Estimates for ideal, clean interfaces

formula; functional; remark; result
α-W (100) on a Co2FeAl (100) substrate; ML-predicted r²SCAN+rVV10; -; separation work 5.01 J m⁻²
Al (001)/B-terminated ReB2 (0001) interface; ML-predicted r²SCAN+rVV10; this method has passed no lab check, and failed one on pairs that react; ideal work of separation (W_sep) 2.21 J m⁻²
Ir4Si5 (001) on a β-MoTe2 (001) substrate; ML-predicted r²SCAN+rVV10; -; separation work 1.32 J m⁻²
TaGe2 (10-10) on a Mo3Si (110) substrate; ML-predicted r²SCAN+rVV10; -; separation work 4.93 J m⁻²
RuAl (100) on a La2O2Te (103) substrate; ML-predicted r²SCAN+rVV10; this method failed a lab check: work of separation; separation work 2.09 J m⁻²
cubic SrZrO3 (100) on a BiInO3 (110) substrate; ML-predicted r²SCAN+rVV10; -; separation work 1.53 J m⁻²
hexagonal NbN (10-10) on a NaHF2 (01-12) substrate; ML-predicted r²SCAN+rVV10; this method failed a lab check: work of separation; separation work 0.5 J m⁻²
NbSi2 (10-10) on a LaPb3 (100) substrate; ML-predicted r²SCAN+rVV10; -; separation work 2.08 J m⁻²
Ti2GaC (10-10) on an YGe (001) substrate; ML-predicted r²SCAN+rVV10; -; separation work 1.5 J m⁻²
Pm-3m LuPd(111) on F-43m AlAs(111)B; ML-predicted r²SCAN+rVV10; this method failed a lab check: work of separation; separation work 2.44 J m⁻²
BaMoO3 (110) on an YPt3 (110) substrate; ML-predicted r²SCAN+rVV10; -; separation work 2.74 J m⁻²
Ta2C (01-11) on a LaScO3 (001) substrate; ML-predicted r²SCAN+rVV10; this method failed a lab check: work of separation; separation work 1.96 J m⁻²
SrAgP (10-10) on a NbBO4 (110) substrate; ML-predicted r²SCAN+rVV10; -; separation work 0.48 J m⁻²
In (101) on a Cd (10-10) substrate; ML-predicted r²SCAN+rVV10; -; separation work 0.99 J m⁻²
P6/mmm YSi2(11-20) on Fm-3m MgO(100); ML-predicted r²SCAN+rVV10; this method failed a lab check: work of separation; separation work 0.53 J m⁻²
I4/mcm W5Si3(100) on I41/amd Mo2N(001); ML-predicted r²SCAN+rVV10; -; separation work 2.85 J m⁻²
Sr2B2O5 (001) on an InF3 (10-14) substrate; ML-predicted r²SCAN+rVV10; -; separation work 2.05 J m⁻²
Li(110) on HfSi(111) (FeB structure); ML-predicted r²SCAN+rVV10; this method has passed no lab check, and failed one on pairs that react; ideal work of separation (W_sep) 1.85 J m⁻²
YFeO3 (100) on an Y2O3 (110) substrate; ML-predicted r²SCAN+rVV10; -; separation work 1.81 J m⁻²
Imm2 Cu2GeTe3(010) on Cmcm YSi(010); ML-predicted r²SCAN+rVV10; -; separation work 1.49 J m⁻²
Co (0001)/TiSi (110) interface; ML-predicted r²SCAN+rVV10; this method has passed no lab check, and failed one on pairs that react; ideal work of separation (W_sep) 3.5 J m⁻²
Sn (101) on an AgInS2 (101) substrate; ML-predicted r²SCAN+rVV10; this method failed a lab check: work of separation; separation work 0.73 J m⁻²
Ir (111) on a SrCaGe (001) substrate; ML-predicted r²SCAN+rVV10; this method failed a lab check: work of separation; separation work 2.9 J m⁻²
MnPd (101) on a Cu3NbSe4 (110) substrate; ML-predicted r²SCAN+rVV10; this method failed a lab check: work of separation; separation work 1.55 J m⁻²